Machine-learning estimates, not calculations

| Compound | Symmetry | System | Theory | Remark | Result |
|---|---|---|---|---|---|
| zinc-blende BN | - | S_N-Sr_B complex | surrogate HSE06 | shallow levels aren't counted | transition level below conduction band (+2/+1) 5.2 eV |
| wurtzite AlN | - | nearest-neighbour configuration of Fe at a site normally held by Al and one Li atom in an interstitial position | ML-HSE06 | - | binding energy (positive if they attract) (Fe_Al(0) + Li_i(+1) → Fe_Al–Li_i(+1)) 0.14 eV |
| zinc-blende AlAs | - | Zr in interstitial configuration, q = +1 | ML-r2SCAN | - | migration enthalpy 2.06 eV |
| diamond (C) | - | nearest-neighbour pair of one Na atom in an interstitial position and a single Ga atom replacing C | surrogate HSE06 | - | binding energy (positive if they attract) (Fermi level at the conduction band's bottom) 1.36 eV |
| GaN | - | Fe at the Ga position paired with the vanadium interstitial | ML-estimated HSE06 hybrid DFT | shallow levels aren't counted | trap level Et − Ev (3+/2+) 0.39 eV |
| α-Al2O3 | R-3c | complex of the Be_i defect and substitutional N on the O site at nearest-neighbour separation | ML-HSE06 | - | energy lowering upon pairing, N_O(0) + Be_i(+2) → N_O–Be_i(+2) 0.3 eV |
| diamond-cubic Ge | Fd-3m | extra, interstitial Cr atom beside Ga replacing a Ge atom | estimated HSE06 | shallow levels aren't counted | E_C − ε(+1/0) 0.34 eV |
| alpha-quartz SiO2 | P3221 | interstitial C next to interstitial H | ML-estimated HSE06 | - | association energy for C_i(+2) + H_i(+1) → C_i–H_i(+3) -1.65 eV |
| bixbyite In2O3 | - | magnesium substituting for indium paired with an extra, interstitial chromium atom | ML-estimated HSE06 | shallow levels aren't counted | +2/+1 ionization level above the VBM 1.84 eV |
| monoclinic HfO2 | P21/c | Ni_i interstitial beside a Hf interstitial | ML-estimated HSE06 | - | binding energy (positive if they attract) (Hf_i(-1) + Ni_i(-2) → Hf_i–Ni_i(-3)) 0.86 eV |
| monoclinic ZrO2 | P21/c | vacancy on the Zr sublattice directly beside Al at a site normally held by Zr | ML-estimated HSE06 | - | binding energy (Fermi level at mid-gap) 0.08 eV |
| Y2O3 | Ia-3 | manganese migration by the interstitial mechanism, bixbyite, charge 0 | ML-estimated HSE06 | - | migration barrier 0.85 eV |